Surrogate-model predictions

- α-quartz SiO2, substitutional rhenium on the silicon sublattice paired with a H_i interstitial: surrogate HSE06 energy gain upon Re_Si(0) + H_i(+1) → Re_Si–H_i(+1) 0.82 eV
- HfZrO4 (space group Pc), Al on Zr's site next to a vacancy of O, an ordered alloy: ML-estimated HSE06 charge-conserving binding energy for Al_Zr(-1) + v_O(+1) → Al_Zr–v_O(0) 0.7 eV